Machine-learning estimates, not calculations

* marcasite-type NiSb2(010)/fluorite-type HgF2(111): ML-predicted r²SCAN+rVV10 (remark: this method failed a lab check: work of separation) work of separation W_sep 1.37 J/m2
* orthorhombic CaZrO3(001)/tetragonal InGaP2(100) [zincblende (110)]: ML-predicted r²SCAN+rVV10 work of separation W_sep 1.24 J/m2
* A15 Nb3Au(100)/chalcopyrite CaGeN2(110): ML-predicted r²SCAN+rVV10 (remark: this method failed a lab check: work of separation) work of separation W_sep 3.12 J/m2
* orthorhombic ZrGe2(010)/fcc Co(111): ML-predicted r²SCAN+rVV10 work of separation W_sep 3.66 J/m2
* Hf(0001) on BaO-ended BaTiO3(001) (cubic perovskite structure): ML-predicted r²SCAN+rVV10 (remark: this method failed a lab check: a work of adhesion's change between two substrates) work of separation W_sep 1.41 J/m2
* P-6m2 WN(10-12) on Im-3m Mo(110): ML-predicted r²SCAN+rVV10 work of separation W_sep 5.15 J/m2
* orthorhombic YSi(111)/cubic RbCaF3(100): ML-predicted r²SCAN+rVV10 (remark: this method failed a lab check: work of separation) work of separation W_sep 0.79 J/m2
* orthorhombic TiGe2(010)/β′-NbRu(110): ML-predicted r²SCAN+rVV10 work of separation W_sep 3.54 J/m2